Estimated by a model fitted to DFT

Q: What does surrogate HSE06 give for substitutional Be on the Hf sublattice paired with C in place of one Hf atom in ferroelectric orthorhombic HfO2?
A: The binding energy (positive if they attract) (Fermi level at mid-gap) is 0.82 eV.

Task: estimate the ML-estimated HSE06 result for the nearest-neighbour configuration of substitutional Ba on the Ti site and the Cu_i defect in tetragonal SrTiO3 [I4/mcm].
Answer: binding energy of the pair in charge state 0 0.22 eV

Q: What does surrogate HSE06 give for a nearest-neighbor pair of titanium in place of one hafnium atom and sodium in place of one silicon atom in hafnon, HfSiO4?
A: The neutral-state association energy is 1.06 eV.

Q: What does ML-predicted HSE06 give for Cu at a Si site next to P in place of one Si atom in alpha-quartz SiO2 [P3221]?
A: The binding energy (positive if they attract) (Fermi level at the valence band's top) is 0.4 eV.

Task: estimate the surrogate HSE06 result for Pd on Si's site next to interstitial vanadium (V, which isn't a vacancy) in diamond cubic Si [Fd-3m].
Answer: E_bind for Pd_Si (q = -1) + vanadium_i (q = 0) ⇌ (Pd_Si-vanadium_i) (q = -1) (energy cost of separating the pair) 1.51 eV

Task: estimate the surrogate HSE06 result for a C atom occupying an As site paired with Ga in place of one As atom in zinc-blende GaAs.
Answer: binding energy (positive if they attract) (C_As(-1) + Ga_As(+1) → C_As–Ga_As(0)) 0.48 eV

Task: estimate the surrogate HSE06 result for the Ni_i-Zn_i pair in wurtzite ZnO.
Answer: binding energy (positive if they attract) (Ni_i(0) + Zn_i(+2) → Ni_i–Zn_i(+2)) 0.28 eV

Q: What does estimated HSE06 give for a nearest-neighbor pair of a Mg_Ge substitution and C replacing a Ge atom in germanium?
A: The binding energy with pair and constituents neutral is 0.76 eV.

Q: What does ML-predicted HSE06 give for Sr on Zr's site next to Te on O's site in monoclinic ZrO2?
A: The binding energy with pair and constituents neutral is 2.92 eV.

Q: What does ML-estimated HSE06 give for the La-on-Ca substitution and P on the F sublattice side by side in fluorite CaF2?
A: The fixed-charge binding energy for La_Ca(+1) + P_F(-2) → La_Ca–P_F(-1) is 1.66 eV.

Task: estimate the estimated HSE06 result for Al on Sc's site next to interstitial Cr in bixbyite Sc2O3.
Answer: binding energy of the neutral pair 0.6 eV

Task: estimate the estimated HSE06 result for the nearest-neighbour pair of a single Nb atom replacing La and interstitial C in hexagonal La2O3 [P-3m1].
Answer: binding energy associated with Nb_La(-1) + C_i(-2) → Nb_La–C_i(-3) 1.19 eV